According to ML-r²SCAN, AgRh3Zn2 (space group P6/mmm, No. 191) has an estimated band gap of 0.00 eV.
According to ML-r2SCAN+rVV10, amorphous Si55B19Mo13Ti13 oxide (remark: a learned potential made the glass) has a density of 2.66 g/cm³.
At the ML-r2SCAN+rVV10 level, Rb2BaPaSe4 (space group P2/m, No. 10) (temperature: 300) shows a mean lattice thermal conductivity with one isotope of each element at 300 K by the Boltzmann equation in r2SCAN of 1.81 W/(m K).
According to ML-r2SCAN+rVV10, Sr5Ga2As6 (space group Pbam, No. 55) has a hole mass of 0.54 m_e.
According to ML-r²SCAN, AlAgSnS7 (space group Cm, No. 8) has a mean lattice thermal conductivity with one isotope of each element at 300 K by the Boltzmann equation in r2SCAN of 1.80 W/(m K).
At the ML-r²SCAN level, Ir4Ca (space group C2/m, No. 12) shows a formation energy of -0.28 eV/atom.
At the ML-HSE level, a Mn_Ga center in monoclinic CaGa2O4 (remark: further charges may be stable) shows a transition level above valence band (0/-1) of 3.40 eV.
At the ML-r2SCAN+D3 level, amorphous GeAsTeSe (atomic ratio Ge:As:Te:Se = 14:20:23:43) (remark: a learned potential made the glass) shows an estimated gap without tail states of 1.42 eV.